Machine-learning estimates, not calculations

Ga2O3 (C2/m), migration of interstitial Ni, β-phase, charge 0
functional: ML-HSE06
migration barrier: 0.27 eV

BeO, +3 state of Cr_int, wurtzite
functional: ML-predicted r2SCAN
energy barrier for diffusion (excluding formation): 1.98 eV

SiC (F-43m), Ni migration by the interstitial mechanism, 3C, charge +2
functional: ML-HSE06
activation energy for migration: 2.86 eV

anatase TiO2, diffusing Te interstitials with charge +2
functional: estimated r2SCAN
activation energy for migration: 1.31 eV

bixbyite Sc2O3, Sb interstitial in the -1 charge state
functional: ML-predicted r2SCAN
activation energy for migration: 1.27 eV

ZrSiO4, mobile interstitial Pd with charge +1, zircon-type
functional: ML-HSE06
activation energy for migration: 0.36 eV

rutile SnO2, interstitial Pd atoms in charge state +1
functional: surrogate r2SCAN
migration energy: 0.34 eV

Si, Sb(i)^0, diamond-cubic
functional: estimated r2SCAN
long-range migration barrier: 0.81 eV

ZnO, substitutional Sr on the Zn sublattice diffusing with a Zn vacancy [-2], wurtzite
functional: estimated HSE06
migration energy: 1.5 eV

In2O3 (Ia-3), Sn migration by the interstitial mechanism, bixbyite, charge +2
functional: ML-HSE06
rate-limiting migration barrier: 1.45 eV

zinc-blende BAs, Nb_B bound to a nearest-neighbour B vacancy carrying total charge -2
functional: surrogate r2SCAN
energy barrier for diffusion (excluding formation): 3.54 eV

tetragonal ZrO2, interstitial W atom in charge state 0
functional: ML-predicted r2SCAN
migration barrier: 1.84 eV